Surrogate-model predictions

[estimated r2SCAN+rVV10] Pnnm Pd2B(010) on Im-3m Fe(100): work of separation = 3.8 J/m²
[estimated r2SCAN+rVV10] orthorhombic ZnSb(001) covered by cubic TiC(100) (remark: this method failed a lab check: work of separation): work of separation = 1 J/m²
[estimated r2SCAN+rVV10] cubic SrF2(110) covered by cubic ScAl3(110) (remark: this method failed a lab check: work of separation): work of separation = 1 J/m²
[estimated r2SCAN+rVV10] rhombohedral RbLaS2(10-14) covered by hexagonal ZrB2(11-20) (remark: this method failed a lab check: work of separation): work of separation = 1.1 J/m²
[estimated r2SCAN+rVV10] Rh(001) on Mo-ended SrMoO3(001) (cubic perovskite structure) (remark: this method has passed no lab check, and failed one on pairs that react): work of separation = 3 J/m²
[estimated r2SCAN+rVV10] B2 SmRh(110) covered by B2 YbIn(110): work of separation = 2 J/m²
[estimated r2SCAN+rVV10] film of Pd(001) on HfN(110) (remark: this method has passed no lab check, and failed one on pairs that react): work of separation = 4.7 J/m²
[estimated r2SCAN+rVV10] orthorhombic Ag2SiO3(001) covered by tetragonal Ca4Sb2O(001): work of separation = 1.5 J/m²
[estimated r2SCAN+rVV10] hexagonal C(0001) covered by cubic Laves phase NdMg2(110): work of separation = 0.8 J/m²
[estimated r2SCAN+rVV10] Im-3m Ir3Ge7(100) on I41/amd WB(001): work of separation = 2.5 J/m²
[estimated r2SCAN+rVV10] hexagonal V2AlC(0001) covered by hexagonal YB2(11-20): work of separation = 3.7 J/m²
[estimated r2SCAN+rVV10] cubic CaSe(100) covered by cubic LaS(100) (remark: this method failed a lab check: work of separation): work of separation = 1.3 J/m²
[estimated r2SCAN+rVV10] orthorhombic AlTaO4(010) covered by trigonal Li2ZrF6(10-10): work of separation = 1.4 J/m²
[estimated r2SCAN+rVV10] orthorhombic Pd2B(101) covered by hexagonal Zr3Al3C5(0001): work of separation = 3.1 J/m²
[estimated r2SCAN+rVV10] P-6m2 NbN(10-11) on P4/mmm K2PdCl4(100) (remark: this method failed a lab check: work of separation): work of separation = 1.8 J/m²
[estimated r2SCAN+rVV10] orthorhombic Ag2O3(010) covered by monoclinic Nb2Se3(10-1) (remark: this method failed a lab check: work of separation): work of separation = 1.8 J/m²
[estimated r2SCAN+rVV10] hexagonal WC(10-11) covered by tetragonal SrGa4(101): work of separation = 2.9 J/m²
[estimated r2SCAN+rVV10] orthorhombic BaPdS2(010) covered by tetragonal CuAlSe2(103): work of separation = 0.6 J/m²
[estimated r2SCAN+rVV10] Fm-3m NbN(100) on Pm-3m Ni3Ge(100): work of separation = 3.5 J/m²
[estimated r2SCAN+rVV10] hexagonal CuScO2(10-10) covered by hexagonal Al5C3N(0001): work of separation = 0.9 J/m²
[estimated r2SCAN+rVV10] film of Al3Sc(111) on LiCl(001) (remark: this method failed a lab check: a work of adhesion's change between two substrates): work of separation = 0.3 J/m²
[estimated r2SCAN+rVV10] tetragonal HfH2(112) covered by ε-Cu15Si4(100): work of separation = 2.6 J/m²
[estimated r2SCAN+rVV10] trigonal CaMg2Bi2(0001) covered by trigonal SiO2(10-10): work of separation = 1.8 J/m²
[estimated r2SCAN+rVV10] hexagonal ZrB2(10-11) covered by hexagonal Ru(10-10): work of separation = 4.7 J/m²
[estimated r2SCAN+rVV10] R-3m Pt2Te3(0001) on P6/mmm YSi2(11-20): work of separation = 0.7 J/m²
[estimated r2SCAN+rVV10] hexagonal Ti2InN(10-10) covered by NaCl-type ThP(100): work of separation = 1.3 J/m²
[estimated r2SCAN+rVV10] fluorite-type RaF2(111) covered by oP10-CrB4(101) (remark: this method failed a lab check: work of separation): work of separation = 1.3 J/m²
[estimated r2SCAN+rVV10] film of Rh(001) on MoSi2(101) (remark: this method has passed no lab check, and failed one on pairs that react): work of separation = 5.1 J/m²
[estimated r2SCAN+rVV10] cubic LaPb3(100) covered by body-centered cubic Li(110): work of separation = 1.4 J/m²
[estimated r2SCAN+rVV10] rhombohedral BiAlO3(11-20) covered by cubic PtSn2(110) (remark: this method failed a lab check: work of separation): work of separation = 0.9 J/m²
[estimated r2SCAN+rVV10] tetragonal CuGaS2(101) covered by B1 KF(100): work of separation = 0.3 J/m²
[estimated r2SCAN+rVV10] antifluorite Na2Te(111) covered by half-Heusler YNiSb(110): work of separation = 0.7 J/m²